Estimates, from a fitted model

For each compound: ML-estimated enthalpy of formation [eV/atom]; ML-estimated bulk modulus [GPa]; ML-estimated atomic volume [Å^3]; ML-estimated thermal conductivity [W/m·K]
YbF: -3.02 62 17.66 2.65
BaSnMo3As8: -0.40 92 20.7 2.10
Rb₂NaLaBr₆: -2.12 14.8 36.9 0.57
HoTe2: -1.30 63 28.4 20.0
Cs0.91K0.09Br: -2.10 15.6 40.3 0.68
Sc₄Pb: -0.42 62 24.0 5.3
K₃AsF₆: -2.68 22.1 17.62 0.90
PrFeSe₃: -1.29 66 22.4 1.08
Rb4MnSb2Cl12: -1.62 18.8 30.0 0.486
CrBa₂O₅: -2.68 55 17.00 1.72
TiFe₃SeS₄: -0.82 63 16.81 2.13
GaSe₃: -0.48 23.4 25.7 1.57
BaH₄SeO₆: -1.48 30.6 12.16 1.12
YDy2: -0.06 41.1 31.8 9.1
Pr₃Ga₃Bi₂Rh₆O₂₁: -1.90 175 11.74 2.19
PbBr₄ (lead tetrabromide): -0.56 11.3 36.1 0.55
Zr₂In₂S₇: -1.29 45.0 22.8 1.21
SnCl₄ (tin tetrachloride) (Pa3̄): -1.07 7.8 31.8 1.14
NbSBr3: -1.00 14.8 28.0 0.96
CaNb₂F₁₂ (P1̄): -3.41 20.5 14.74 1.37
PCl5: -0.75 7.5 28.0 1.23
Lu₀.₀₈Sm₀.₉₂GaO₃: -3.10 187 11.54 4.53
EuCs: -0.01 5.5 68.3 1.24
Na₂SnH₆: -0.02 14.7 13.06 2.01
Nb₀.₉₀₉B₁.₂Si₀.₈: -0.65 231 11.44 37.2
PbInVO5 (P-1): -1.98 61 14.59 2.19
Cs₃InN₂ (Ia3̄): -0.14 23.3 29.8 1.06
CaAlGeO₄F: -3.08 123 11.30 4.39
Y₂MnN₃: -1.49 158 13.01 5.6
KMg₂Cl₅: -2.23 21.8 25.1 1.70
Ni2H3Br7: -0.62 16.0 21.5 1.91
Cs₂Se (cesium selenide): -1.32 13.8 44.1 0.78